{"formula": "film of monoclinic ZrSe3(001) on B1 KI(110)", "xc": "ML-r²SCAN+rVV10 with HSE06 band edges", "valence offset (film less substrate) [eV]": 0.32}